Calculated results with some random noise added

Compound, Space group, System, Theory, Remark, Result
baddeleyite-type HfO2, -, Y in place of one Hf atom beside Si on the Hf site, approximate HSE06, -, binding energy of the complex formed via Si_Hf(0) + Y_Hf(-1) → Si_Hf–Y_Hf(-1) 0.46 eV
4H-silicon carbide, "P63mc, no. 186", complex formed by a vanadium-for-silicon substitution and a vacant silicon site, approximate HSE06, vanadium_Si–v_Si can rearrange into a lower defect; v_Si can rearrange into a lower defect, E_bind for vanadium_Si (q = 0) + Va_Si (q = -1) ⇌ (vanadium_Si–Va_Si) (q = -1) (positive if bound) 0.46 eV
β-Ga2O3, -, nearest-neighbour configuration of Ca substituting for Ga and interstitial Ga, approximate HSE06, -, complex binding energy for total charge 0 0.62 eV